A fitted model's guesses for known or invented materials

ML-r2SCAN on a learned potential's paths run on ZrSc6Fe5Si7 in R3m, Sc migration by the interstitial mechanism, path: the easiest finished: E_mig = 0.97 eV
an ML model of a dielectric-dependent hybrid+SOC run on Pb0.5Sr0.5SnO3/LaScO3 heterojunction, (001) orientation, at the in-plane lattice constant of NaTa0.5Nb0.5O3 (remark: this method failed a lab check) finished: ΔEv (Sr0.5Pb0.5SnO3 relative to LaScO3) = 0.53 eV
ML-HSE06+SOC run on Zn0.375Cd0.625Se/In0.5625Al0.3125Ga0.125As on Zn0.375Cd0.625Se(001) (remark: this method failed a lab check) finished: ΔEv (Zn0.375Cd0.625Se relative to In0.5625Al0.3125Ga0.125As) = -0.68 eV
ML-r2SCAN+U run on NiO4Te(101) surface in P2/m, no. 10 finished: E_surf = 0.89 J/m²
ML-r2SCAN run on KMgB4 in P6/mmm finished: ΔHf = 0.02 eV per atom
ML-r2SCAN with HSE06's shift run on amorphous Hf0.54Al0.46O1.077N0.462 (remark: a learned potential made the glass; this method failed a lab check) finished: estimated Tauc optical gap = 3.98 eV
ML-r2SCAN run on WZr in contact with a-HfSiO4, with 2 interfacial O atoms per nm² (remark: a learned potential made the glass) finished: W_sep (unrelaxed) = 2.38 J/m²
ML-HSE06 run on AlTaO4 in P3121, Mg on Ta's site (remark: further charges may be stable) finished: (+/0) thermodynamic transition level above the valence band edge = 1.59 eV
ML-r2SCAN run on CrMn3P4 in Pm finished: K0 = 83 GPa
ML-HSE06 run on Ba6Ca6N3Pt2Zr3 in P3, no. 143 finished: estimated E_gap = 0.00 eV
ML-r2SCAN+rVV10 run on cubic V(100) deposited on orthorhombic V3B4(001), lattice match 2 (remark: this method failed a lab check) finished: separation work = 6.38 J/m²
ML-r2SCAN with HSE06 band edges run on BBi3O9Te in P6_3, no. 173, Pd_Bi, defect formation energy minimized over growth conditions (remark: further charges may be stable) finished: formation energy with the Fermi level at midgap = 1.67 eV